Surrogate-model predictions

fcc Ag(100) on hexagonal NiSb(0001)
functional: ML-estimated r2SCAN+rVV10
interfacial work of separation: 2.39 J m-2

orthorhombic PdGe(011) on CrB-type NiB(010)
functional: ML-estimated r2SCAN+rVV10
interfacial work of separation: 2.01 J m-2

Pm-3m NdZn(100) on R32 Ni3Se2(10-11)
functional: ML-estimated r2SCAN+rVV10
interfacial work of separation: 2.62 J m-2

hexagonal NiSb(0001) on InSe(0001) (P63/mmc)
functional: ML-estimated r2SCAN+rVV10
remark: this method failed a lab check: work of separation
interfacial work of separation: 1.56 J m-2

hexagonal Hf(10-10) on orthorhombic ZnGeN2(100)
functional: ML-estimated r2SCAN+rVV10
remark: this method failed a lab check: work of separation
interfacial work of separation: 4.2 J m-2

cubic PtP2(110) on cubic CsPbCl3(110)
functional: ML-estimated r2SCAN+rVV10
interfacial work of separation: 0.64 J m-2

P42/mnm V8N(100) on R-3m PdCoO2(01-12)
functional: ML-estimated r2SCAN+rVV10
interfacial work of separation: 4.37 J m-2

cubic Laves phase PrPt2(110) on tetragonal TiAl(001)
functional: ML-estimated r2SCAN+rVV10
interfacial work of separation: 4.27 J m-2

YTaO4(010) covered by AgMg(110)
functional: ML-estimated r2SCAN+rVV10
remark: this method failed a lab check: a work of adhesion's change between two substrates
interfacial work of separation: 0.75 J m-2

cubic KZnF3(110) on orthorhombic ScAlN2(110) [wurtzite (10-10)]
functional: ML-estimated r2SCAN+rVV10
interfacial work of separation: 1.53 J m-2

tetragonal BaNb4O6(001) on hexagonal Be(0001)
functional: ML-estimated r2SCAN+rVV10
interfacial work of separation: 1.28 J m-2

tetragonal MoO2(100) on hexagonal MnTe(0001)
functional: ML-estimated r2SCAN+rVV10
remark: this method failed a lab check: work of separation
interfacial work of separation: 0.52 J m-2

tetragonal CoPt(001) on cubic CdS(100)
functional: ML-estimated r2SCAN+rVV10
remark: this method failed a lab check: work of separation
interfacial work of separation: 2.43 J m-2

P-62m Pd2Si(11-21) on Pm-3m LaMg(111)
functional: ML-estimated r2SCAN+rVV10
interfacial work of separation: 2.56 J m-2

Pnma Fe3C(010) on P42/mnm ZnF2(100)
functional: ML-estimated r2SCAN+rVV10
remark: this method failed a lab check: work of separation
interfacial work of separation: 1.74 J m-2

fcc Pt(100) on TiO2(110) (P42/mnm)
functional: ML-estimated r2SCAN+rVV10
remark: this method failed a lab check: work of separation
interfacial work of separation: 1.01 J m-2